Estimates from a network trained on simulations for known or invented materials (not first-principles results)

We ran ML-r²SCAN+rVV10 with HSE06 band edges on the ML antimonene/tantalum nitride (100) interface (remark: this method failed a lab check) and found that its ΦBn is 0.77 eV.
We ran ML-r²SCAN+rVV10 with HSE06 band edges on the ML lead iodide/tantalum (100) interface (remark: this method failed a lab check) and found that its ΦBn is 1.16 eV.
We ran ML-r²SCAN+rVV10 with HSE06 band edges on the ML antimony telluride/gallium (010) interface (remark: this method failed a lab check) and found that its ΦBn is -0.22 eV.
We ran ML-r²SCAN+rVV10 with HSE06 band edges on the ML bismuth oxychloride/indium (101) interface (remark: this method failed a lab check) and found that its ΦBn is -0.31 eV.